Q: What does ML-r2SCAN+rVV10 give for Si2TeS6 [P2]?
A: The predicted band gap is 1.81 eV.

Q: What does ML-r2SCAN+rVV10 with HSE06 band edges give for the ML SnS2/Co(10-10) interface (remark: this method failed a lab check)?
A: The electron barrier is 0.72 eV.

Q: What does ML-r2SCAN+rVV10 give for Ca(111) on NiSi(111) (MnP structure) (remark: this method failed a lab check)?
A: The work of separation is 2.51 J/m².

Q: What does ML-r2SCAN give for a Vac_Cu^0 center in Nd2Cu2O5 [Pbam] (in the copper-rich limit)?
A: The defect formation energy is 1.77 eV.

Task: estimate the ML-r2SCAN result for non-crystalline In-Sn-Ge-O (cation ratio In:Sn:Ge = 52:34:14) (remark: a learned potential made the glass).
Answer: static dielectric constant 14.7

Task: estimate the ML-r2SCAN result for Ca2SiO4 [I4/mmm].
Answer: static permittivity 14.6

Task: estimate the ML-r2SCAN result for NiPtIn4 [P4/mmm].
Answer: plasma frequency 7.23 eV

Task: estimate the ML-r2SCAN+rVV10 with HSE06 band edges result for the rhombohedral trifluoride-type AlF3(10−10)/CuZn(110) interface.
Answer: electron barrier 2.45 eV

Task: estimate the ML-r2SCAN+rVV10 result for non-crystalline Ge-Si-Ba-O (cation ratio Ge:Si:Ba = 38:31:31) (remark: a learned potential made the glass).
Answer: formation energy -2.60 eV/atom

Task: estimate the ML-r2SCAN result for MnRh3 [Pm-3m].
Answer: plasma frequency 5.00 eV

Task: estimate the ML-r2SCAN+rVV10 result for CsLiBeCl4 [P21/m].
Answer: mean electron mass 0.46 electron masses

Q: What does ML-r2SCAN give for the (110) face of Ba3Ga3As5 [P-1]?
A: The ionization potential is 3.60 eV.

Q: What does ML-r2SCAN give for the (11-20) surface of AgGeTe3 [R3m]?
A: The adsorption energy of F by r2SCAN is 0.05 eV.

Q: What does ML-r2SCAN+rVV10 with HSE06 band edges give for the orthorhombic perovskite-type CaTiO3(001)/CuZn(110) interface?
A: The electron barrier is 0.27 eV.

Task: estimate the ML-r2SCAN result for Rb2Hg7 [P-3m1].
Answer: shear modulus 4.76 GPa

Q: What does ML-r2SCAN give for Ru12Zn2Ga7 [P-6]?
A: The plasma frequency is 2.61 eV.